Estimated by a model fitted to DFT

crystal; space group; system; method; result
rock-salt MgO; -; nearest-neighbor pair of a Mn_i interstitial and Y on the Mg site; ML-estimated HSE06; binding energy of the complex formed via Y_Mg(+1) + Mn_i(+4) → Y_Mg–Mn_i(+5) -1.82 eV
zircon-type HfSiO4; -; Mg on Si's site next to Zn on Si's site; ML-estimated HSE06; binding energy for Mg_Si(0) + Zn_Si(0) → Mg_Si–Zn_Si(0) 1.23 eV
HfZrO4; Pc; nearest-neighbor pair of a Cu_i interstitial and sulfur in place of one oxygen atom, an ordered alloy; ML-estimated HSE06; binding energy associated with S_O(0) + Cu_i(-1) → S_O–Cu_i(-1) 0.81 eV
monoclinic HfO2; -; As replacing a Hf atom paired with a Cu interstitial; ML-predicted HSE06; binding energy evaluated at the host's own trapped hole's level -0.37 eV
monoclinic ZrO2; -; nearest-neighbour configuration of As occupying one Zr site and F at an interstitial site; ML-HSE06; binding energy (positive if they attract) (As_Zr(-1) + F_i(-1) → As_Zr–F_i(-2)) 0.15 eV
zinc-blende InP; F-43m; nearest-neighbour pair of Ga substituting for P and substitutional F on the P site; ML-estimated HSE06; association energy for F_P(+2) + Ga_P(-1) → F_P–Ga_P(+1) 1.01 eV
In0.5Ga0.5As, with In and Ga in alternate (001) planes (the real alloy is mostly random); -; Al on Ga's site next to S on As's site; estimated HSE06; E_B (neutral) 0.07 eV
3C-SiC; -; interstitial Mn next to P substituting for C; surrogate HSE06; binding energy (positive if they attract) (P_C(+1) + Mn_i(+2) → P_C–Mn_i(+3)) -0.94 eV
wurtzite GaN; -; Ca substituting for Ga paired with the N interstitial at nearest-neighbour distance; ML-estimated HSE06; binding energy (Fermi level at the valence band's top) 1.87 eV
diamond cubic Si; Fd-3m; substitutional Mg on the Si site in the first coordination shell of an extra O atom between lattice sites; estimated HSE06; Fermi-level-dependent binding energy at the valence band's top 1.17 eV
quartz (SiO2); P3221; P occupying one Si site in the first coordination shell of the K_i defect; ML-predicted HSE06; binding energy of the pair in charge state -2 0.51 eV
β-Ga2O3; -; La on Ga's site next to interstitial Ga; estimated HSE06; binding energy with the Fermi level at the host's own trapped hole's level 0.06 eV
zinc-blende GaAs; -; nearest-neighbor pair of a C_i interstitial and a F_As substitution; ML-HSE06; stabilization energy of the pair in F_As(0) + C_i(-1) → F_As–C_i(-1) 1.9 eV
fluorite CaF2; -; nearest-neighbor pair of a Mo_Ca substitution and Mg replacing a Ca atom; surrogate HSE06; neutral complex dissociation energy 0.17 eV
rutile GeO2; P42/mnm; 1NN complex of a single P atom replacing O with Zn substituting for Ge; surrogate HSE06; E_B (neutral) 2.77 eV
beta-Si3N4; P63/m; P_N-H_i pair; ML-estimated HSE06; binding energy evaluated at the valence band's top -0.85 eV
cubic ZnSe; -; single Na interstitial as a nearest neighbour of the Sc-on-Zn substitution; surrogate HSE06; reaction energy gain for Sc_Zn(+1) + Na_i(+1) → Sc_Zn–Na_i(+2) -0.32 eV
bixbyite In2O3; -; 1NN complex of the Li_In substitutional defect with one Sn atom in place of a host In atom; ML-estimated HSE06; binding energy of the neutral pair 2.17 eV
θ-Al2O3; -; Fe on the Al sublattice and Be on the Al sublattice on neighbouring sites; estimated HSE06; binding energy (positive if they attract) (between neutral defects) 0.51 eV
rhombohedral LaAlO3; -; Mn_Al-H_i pair; ML-estimated HSE06; binding energy when E_F lies at the valence band's top -0.32 eV
wurtzite ZnO; P63mc; extra H atom between lattice sites adjacent to a single Ti atom replacing Zn; ML-estimated HSE06; binding energy of the +1 complex -0.34 eV
A-type La2O3; -; one Na atom in an interstitial position directly beside one Na atom in an interstitial position; surrogate HSE06; complex binding energy with E_F at the conduction band's bottom 0.02 eV
InGaZnO4; P2/m; Si_Ga-Fe_i complex, an ordered alloy; surrogate HSE06; binding energy with the Fermi level at the valence band's top -1.46 eV
Ge-I; -; 1NN complex of Mo on the Ge sublattice with the Na_Ge substitutional defect; ML-estimated HSE06; binding energy for E_F pinned at the conduction band's bottom 1.48 eV